Calculated results with some random noise added

1. wurtzite AlN in P63mc, Ge_Al-Si_Al complex: approximate HSE06 ε(0/-2) referenced to the valence band edge 5.51 eV
2. alpha-Al2O3, complex of the La-on-Al substitution and Cl occupying one O site at nearest-neighbour separation: approximate HSE06 binding energy (Fermi level at the valence band's top) -0.14 eV